BeZn4Fe3Si4 in C2/c; ML-r²SCAN; modulus of elasticity in tension: 207 GPa
Bi2ClGdO4 in P4/mmm; ML-r²SCAN shifted to the HSE06 gap; direct absorption coefficient at 589 nm: 0.0 per μm